Crystal; Symmetry; System; Theory; Remark; Result
monolayer ZrNCl on CoSi2(111); -; -; ML-r2SCAN+rVV10; -; unrelaxed work of separation W_sep 0.27 J m-2
Cr2Te; P-3m1; (01-13) surface; ML-r2SCAN+rVV10; -; work function Φ 4.08 eV
trigonal Zr2PbCl2; P-3m1; -; ML-r2SCAN+D4; -; K_0 32.6 GPa
orthorhombic PmCu2S; Cmcm; -; ML-r2SCAN meta-GGA; -; electron-phonon resistivity at 300 K 34.9 uOhm cm
tetragonal TiMnCu4In2; P4/mmm; (001) surface plane; ML-r2SCAN meta-GGA; -; work function Φ 4.35 eV
orthorhombic Na2Li14Pb3O14; Immm; Bi on the Pb site, in the growth that favours it most; ML-r2SCAN with HSE06 band edges; further charges may be stable; energy of defect formation with the Fermi level at the gap centre 0.26 eV
monoclinic LaYScSbO7; P2; -; ML-r2SCAN meta-GGA; -; hole effective mass m_h* 3.4 mₑ
monoclinic Cs2Li2TiO4; C2/m; temperature: 300; ML-r2SCAN meta-GGA; -; isotope-pure κ_ph at T = 300 K, averaged over directions (BTE, r2SCAN) 1.20 W/(m·K)
monoclinic LaY7O12; C2/c; -; ML-HSE06 hybrid DFT; -; estimated band gap 5.57 eV
PbZr on amorphous Al2O3; -; -; ML-r2SCAN meta-GGA; "a learned potential made the glass; this method failed a lab check"; effective metal work function 4.05 eV
monoclinic ordered Mg0.5Cd0.5Te; Cm; Au on the Mg site, in the growth that favours it most; ML-r2SCAN+rVV10 with HSE06 band edges; further charges may be stable; energy of defect formation with the Fermi level at the gap centre 0.84 eV
WMg deposited on a-HfO2, interfacial oxygen 7 nm⁻²; -; -; ML-r2SCAN meta-GGA; "a learned potential made the glass; this method failed a lab check"; effective metal work function 3.47 eV
cubic In2Pd2O7; Fd-3m; -; ML-HSE06 hybrid DFT; -; optical dielectric constant 6.99
YScO3; Ibca; Zr on Sc's site; ML-DD-RSH-CAM; further charges may be stable; trap level E_t − E_v (0/+) 5.92 eV
lithium(110) on top of titanium dioxide (100) (rutile structure); -; -; ML-r2SCAN+rVV10; this method failed a lab check; interfacial cleavage energy 1.78 J m-2
triclinic barium hexafluoroarsenate (Ba(AsF6)2); P-1; -; ML-r2SCAN+rVV10; -; K_0 26.6 GPa
rhombohedral lanthanum aluminate (01-12)/half-Heusler YNiSb(100) junction; -; -; ML-r2SCAN+rVV10 with HSE06 band edges; -; valence band lineup (film measured from the substrate) -3.17 eV
sodium niobate/KTa0.5Nb0.5O3 heterostructure grown on SrTiO3(001); -; -; an ML model of a dielectric-dependent hybrid + spin-orbit coupling; this method failed a lab check; conduction band lineup (second layer measured from the first layer) -0.10 eV
hexagonal Ca3Al5; P-62m; -; ML-r2SCAN meta-GGA; -; Drude plasma energy ħΩ_p 3.56 eV
crystalline NbAlN2 deposited on a-HfSiO4; -; -; ML-r2SCAN meta-GGA; a learned potential made the glass; unrelaxed work of separation 2.01 J m-2
glassy Te38Se32Ge17As13; -; -; ML-r2SCAN+rVV10; a learned potential made the glass; energy of formation from the elements -0.02 eV atom⁻¹
tetragonal TaGe9Ag2; P-4m2; Ag/Ta site exchange, charge: 0; ML-r2SCAN meta-GGA; -; swap energy ΔE_swap for two nearby atoms 1.25 eV
triclinic Nb4In2Bi2C5; P-1; (001) surface plane; ML-r2SCAN meta-GGA; -; work function Φ 4.00 eV
cubic PtNb4F12; I-43m; (411) surface plane; ML-r2SCAN+rVV10; -; γ_surf 0.51 J m-2
zinc sulfide (110) with a zirconium monosilicide overlayer; -; -; ML-r2SCAN meta-GGA; -; specific interfacial energy -0.03 J m-2
monoclinic Zn4Hf7N12; C2; -; ML-HSE06 hybrid DFT; -; estimated band gap 2.24 eV
rhombohedral Zn4Ti3Ge3O16; R32; (0001) surface plane, from the bulk band edges; ML-HSE06 hybrid DFT; -; ionization energy 7.72 eV
largely disordered TiHf deposited on a-HfO2; -; -; ML-r2SCAN meta-GGA; "a learned potential made the glass; this method failed a lab check"; effective metal work function 3.58 eV
KAgCO3; Ibca; neutral Ag vacancy, Ag-rich; ML-r2SCAN+U; -; energy of formation 1.35 eV
Mg6ZnCoO8; P21/m; (10-2) surface; ML-r2SCAN+U; -; γ_surf 1.07 J m-2
Si impurity in Ni at T = 700 K; -; -; ML-r2SCAN meta-GGA; -; free energy change per solute atom on segregation from the bulk to grain boundaries -0.39 eV
hexagonal Ti2AlC(0001) on a cubic ScNiSb(110) substrate; -; -; ML-r2SCAN+rVV10; this method failed a lab check; work of separation (WoS) 3.31 J m-2